orthorhombic Sc3Mn2Ga6 [Cmme], neutral gallium-site vacancy (V_Ga), Ga-rich | ML-r²SCAN | defect formation energy 1.4 eV
HfSnTe4 [Cmc21], neutral Sn vacancy, Sn-rich | ML-r²SCAN+rVV10 | defect formation energy 1.4 eV
SrAl2Ge2 [P-3m1], neutral Al vacancy, Al-rich | ML-r²SCAN | defect formation energy 2.2 eV
orthorhombic Hf3NiPt2 [Pnma], neutral nickel-site vacancy (V_Ni), Ni-rich | ML-r²SCAN | defect formation energy 1.9 eV
SrB2O4 [P21], neutral O vacancy, O-rich | ML-r²SCAN | defect formation energy 6.3 eV
tetragonal Zr8N5 [P-4m2], neutral nitrogen-site vacancy (V_N), N-rich | ML-r²SCAN | defect formation energy 3.5 eV
triclinic Sc7In22TaMn3N33 [P1], neutral nitrogen-site vacancy (V_N), N-rich | ML-r²SCAN | defect formation energy 0.1 eV
YVO4 [I41/a], neutral O vacancy, O-rich | ML-r²SCAN+U | defect formation energy 4.9 eV
orthorhombic RuSi [Cmcm], neutral ruthenium-site vacancy (V_Ru), Ru-rich | ML-r²SCAN | defect formation energy 1.9 eV
orthorhombic CaTeP [Pnma], neutral tellurium-site vacancy (V_Te), Te-rich | ML-r²SCAN | defect formation energy 0.9 eV
monoclinic CoSi7PdRh7 [P2], neutral rhodium-site vacancy (V_Rh), Rh-rich | ML-r²SCAN | defect formation energy 1.7 eV
orthorhombic NaCuZrSe3 [Cmcm], neutral selenium-site vacancy (V_Se), Se-rich | ML-r²SCAN | defect formation energy 2.7 eV